Crystal  Symmetry  Theory  Remark  Estimated band gap [eV]
La3S2O10  P1  ML-HSE06  -  4.69
O6 Se1 Te1  P-1  an ML model of an optimally tuned hybrid  -  3.71
Ba1 F1 La1 S2  P4/nmm  ML-HSE06  -  1.80
Sr2Nb2Co2CuN5  Pmmm  ML-HSE06  -  0.00
Ag3 F6 In1  R-3  ML-HSE06  -  2.70
Ga2 Ge1 O7 Sr2  P2_1  ML-GW (G0W0 from r2SCAN)  -  5.91
Zr3Hf4N8  Cm  ML-HSE06  -  0.00
Al2 P4 Si1 Sn1  Pmn2_1  an ML model of an optimally tuned hybrid with spin-orbit coupling  -  1.41
Rb2 S3 Zr2  R-3m  ML-HSE06  -  0.00
magnesium stannide  Pnma  ML-HSE06  -  0.00
S2 Sb2 Te1  R3m  ML-HSE06  -  0.94
HoCdH5SI4  P63/mmc  ML-HSE06  4f levels left out  3.61
C6H4N10S2Zn  C2/c  ML-HSE06  -  4.11
B8 H4 N8 Tl2  C2/c  ML-HSE06  -  3.29
C16H19ScSe2  P-1  ML-HSE06  -  3.46
calcium tungstate  C2/m  ML-HSE06  -  6.15
Ca2HfVO6  C2/m  ML-HSE06  -  2.62
strontium fluorapatite (Sr5(PO4)3F)  -  ML-HSE06  -  7.18
Gd7PH8CS7O8  P1  ML-HSE06  -  3.32
calcium digermanide  P2_1/m  ML-HSE06 with spin-orbit coupling  -  0.00
Ag3 Ca5 F22 Sb3  Pbcn  ML-HSE06  -  4.66
Ta3Bi4B9  P1  ML-HSE06  -  0.00
Tl2Mg2S5  P63/mmc  ML-HSE06  -  1.22
Br6 Cs2 Li1 Np1  Fm-3m  ML-HSE06  -  3.72
Hf1 Mn2 O8 W1  Cmmm  ML-HSE06  -  2.41
Cd2 Cs2 Sc1 Te6 Y1  R3m  ML-HSE06  -  1.83
ZrSe3  P21/m  an ML model of an optimally tuned hybrid with spin-orbit coupling  -  1.17
Fe2SCl8  C2/m  ML-HSE06  -  2.18
F6 Ra2 Sr1  Immm  ML-HSE06  -  8.20
CaCuF4  I4/mcm  ML-DD-r2SCANH with spin-orbit coupling  -  8.16
Cu2 F3  Imm2  ML-HSE06  -  0.03
Sr3La2GdFe4O15  R-3m  ML-HSE06  -  0.00